{"compound": "Hf2La3P2Sb4", "space_group": "R-3m", "method": "ML-HSE06 hybrid DFT", "predicted Eg^SOC [eV]": 0.00}